Crystal, Symmetry, Theory, Density ρ [g/cm³]
BaTb4, I4/m, ML-DFT-r2SCAN, 7.3